Machine-learning estimates, not calculations

Formula; Functional; Remark; Work of separation [J/m²]
tetragonal CuAl2(110) on a tetragonal HfH2(112) substrate; ML-estimated r²SCAN+rVV10; -; 2.25
Fm-3m Au(111) on P63/mmc Na3Sb(0001); ML-estimated r²SCAN+rVV10; this method failed a lab check: work of separation; 1.05
cubic YZn(100) on a CsCl-type HoHg(111) substrate; ML-estimated r²SCAN+rVV10; -; 2.52
Nb(110) on MoN-ended MoN(11−20) (δ-MoN structure); ML-estimated r²SCAN+rVV10; this method has passed no lab check, and failed one on pairs that react; 4.54
orthorhombic Ca2SnO4(010) on a tetragonal Ba2ZnN2(110) substrate; ML-estimated r²SCAN+rVV10; -; 1.48
cubic NiAl(110) on a PbFCl-type NdOCl(001) substrate; ML-estimated r²SCAN+rVV10; this method failed a lab check: work of separation; 0.26
anti-ThCr2Si2-type La2BiO2(101) on a hexagonal Ti2GaC(0001) substrate; ML-estimated r²SCAN+rVV10; -; 2.77
trigonal Sc2C(0001) on a CsCl-type NdCd(100) substrate; ML-estimated r²SCAN+rVV10; -; 2.17